# Estimates from a network trained on simulations (not first-principles results)

ML-HSE06 predicts that ZnSc2Se4 in Imma, no. 74 has an estimated band gap of 1.14 eV.
ML-r²SCAN with HSE06 band edges gives beryllium-site tantalum in Zn3BeSe4 in I-42m, no. 121 (remark: further charges may be stable) a (+/0) charge transition level above the VBM of 2.17 eV.
ML-r²SCAN with HSE06 band edges predicts that silicon-site vanadium in Ba3SiO5 (tribarium silicate) in I4/mcm, no. 140 (remark: further charges may be stable) has a (+/0) charge transition level above the VBM of 2.79 eV.
ML-r²SCAN+rVV10 predicts that SiAs2Se7 in P1, no. 1 (at 300 K) has a κL (isotopically pure) of 0.91 W m⁻¹ K⁻¹.